Estimates from a network trained on simulations for possibly hypothetical materials

monolayer MoTe2 on Pt(111) was studied in ML-r2SCAN+rVV10, where its unrelaxed work of separation equals 1.41 J/m².
Within ML-r2SCAN+rVV10, the Os(0001)/ML Bi2Te3 contact is found to have a unrelaxed work of separation of 1.92 J/m².
the CuZn(110)/ML SnSe2 contact was studied in ML-r2SCAN+rVV10, where its unrelaxed work of separation equals 3.77 J/m².
Within ML-r2SCAN+rVV10, monolayer Bi2Te3 on TiSe2 is found to have a unrelaxed work of separation of 0.25 J/m².
monolayer GeS on RhTe2 was studied in ML-r2SCAN+rVV10, where its unrelaxed work of separation equals 0.35 J/m².
monolayer WSe2 on Zn(0001) was studied in ML-r2SCAN+rVV10, where its unrelaxed work of separation equals 0.43 J/m².
Within ML-r2SCAN+rVV10, the Re(10-10)/ML MoTe2 contact is found to have a unrelaxed work of separation of 1.61 J/m².
Within ML-r2SCAN+rVV10, the Hf(0001)/ML MoS2 contact is found to have a unrelaxed work of separation of 3.23 J/m².
Within ML-r2SCAN+rVV10, the In(101)/ML InSe contact is found to have a unrelaxed work of separation of 0.35 J/m².
the Td-WTe2/ML MoSSe (Se side down) contact was studied in ML-r2SCAN+rVV10, where its unrelaxed work of separation equals 0.26 J/m².
monolayer SnS2 on Ru(0001) was studied in ML-r2SCAN+rVV10, where its unrelaxed work of separation equals 6.29 J/m².
monolayer PbI2 on RhTe2 was studied in ML-r2SCAN+rVV10, where its unrelaxed work of separation equals 0.21 J/m².
the Ni(100)/ML MoS2 contact was studied in ML-r2SCAN+rVV10, where its unrelaxed work of separation equals 1.78 J/m².
Within ML-r2SCAN+rVV10, the NiSi2(111)/ML WSe2 contact is found to have a unrelaxed work of separation of 0.36 J/m².
the Pt3Sn(111)/ML InSe contact was studied in ML-r2SCAN+rVV10, where its unrelaxed work of separation equals 0.57 J/m².
Within ML-r2SCAN+rVV10, the Sb(01-12)/ML ZrSe2 contact is found to have a unrelaxed work of separation of 0.36 J/m².
the Pb(111)/ML GaTe contact was studied in ML-r2SCAN+rVV10, where its unrelaxed work of separation equals 0.33 J/m².
the ZrSiSe/ML ZrNCl contact was studied in ML-r2SCAN+rVV10, where its unrelaxed work of separation equals 0.23 J/m².
Within ML-r2SCAN+rVV10, the Zr(10-10)/ML PtSe2 contact is found to have a unrelaxed work of separation of 4.72 J/m².
monolayer WSe2 on ZrSiTe was studied in ML-r2SCAN+rVV10, where its unrelaxed work of separation equals 0.28 J/m².
Within ML-r2SCAN+rVV10, monolayer ZrSe3 on Ag(111) is found to have a unrelaxed work of separation of 1.15 J/m².
Within ML-r2SCAN+rVV10, the V(110)/ML SnS contact is found to have a unrelaxed work of separation of 4.72 J/m².
Within ML-r2SCAN+rVV10, the graphite/ML GeS contact is found to have a unrelaxed work of separation of 0.33 J/m².
Within ML-r2SCAN+rVV10, the Sn(101)/ML Sb2Te3 contact is found to have a unrelaxed work of separation of 0.44 J/m².